monoclinic Mg2Tl3NaF8 [Pc] | ML-DFT-r2SCAN | r2SCAN band gap without spin-orbit coupling: 4.14 eV
CsYMgF6 [C2/m] | ML-DFT-r2SCAN | r2SCAN band gap without spin-orbit coupling: 7.63 eV